ML-r2SCAN and HSE06 gives LaW2(SO4)4 (C2/m) an electronic polarisability of 34.5 Å³ per formula unit.